Estimates, from a fitted model

ML-estimated tensile modulus [GPa]
Fe0.81Y0.19 (Fm-3m) 140
Cu9Mn3La2B7 190
Co3Nb5Gd2 110
Pr0.85Nd0.15 39
Ti0.02Ir0.94Mo0.98 450
Ta0.25V0.75C 480
Ta0.4V0.6 130
SnRbPO5 120
TiGa0.5Si1.5 (Cmcm) 240
Zn126Cu13 110
ordered Ca0.5Sr1.5Ge (Pmc21) 48
CaP8 71
Pr0.8Sm1.2Hf2O7 230
Nb0.832Cl0.16B1.84 440
PtTa2Ge4 190
K4Ca3O6 69